formula & system & functional & solution energy referenced to the solute's elemental chemical potential [eV] \\
\hline
alpha-W & single iron impurity atom & ML-r2SCAN meta-GGA & 0.96 \\